amorphous Pr2Hf2O7 on Si / ML-r2SCAN with hybrid band edges (remark: a learned potential made the glass; this method failed a lab check; 4f levels left out) / conduction band offset (Pr$_{2}$Hf$_{2}$O$_{7}$ relative to Si) 1.73 eV